Machine-learning estimates, not calculations

[estimated r2SCAN+rVV10] I4/mmm HfH2(101) on Pna21 MgSiN2(010) (remark: this method failed a lab check: work of separation): work of separation = 1.53 J/m²
[estimated r2SCAN+rVV10] I4/mmm In(001) on Pm-3m CuAu3(110): work of separation = 2.34 J/m²
[estimated r2SCAN+rVV10] Na2O(110)–TiN(001) interface (remark: this method failed a lab check: a work of adhesion's change between two substrates): work of separation = 1.14 J/m²
[estimated r2SCAN+rVV10] Ta2N(0001)/NbSb2(001): work of separation = 4.2 J/m²
[estimated r2SCAN+rVV10] NaCl(100)/Bi2S3(100): work of separation = 0.23 J/m²
[estimated r2SCAN+rVV10] Pnma PdGe(111) on Fm-3m TaC(100): work of separation = 1.71 J/m²
[estimated r2SCAN+rVV10] PdSi(111)/hexagonal La(0001): work of separation = 2.84 J/m²
[estimated r2SCAN+rVV10] NiB(010)/Cu2MgSiS4(010) (remark: this method failed a lab check: work of separation): work of separation = 1.1 J/m²
[estimated r2SCAN+rVV10] ZnTiO3(10−14)–Zn(0001) interface (remark: this method failed a lab check: a work of adhesion's change between two substrates): work of separation = 0.63 J/m²
[estimated r2SCAN+rVV10] ScRh3(100)/Sr2Nb2O7(010) (remark: this method failed a lab check: work of separation): work of separation = 1.51 J/m²
[estimated r2SCAN+rVV10] Cu3Au(111) on Ga2O3(11−20) (corundum structure) (remark: this method failed a lab check: a work of adhesion's change between two substrates): work of separation = 1.17 J/m²
[estimated r2SCAN+rVV10] KZnF3(110)/CaI2(0001): work of separation = 0.22 J/m²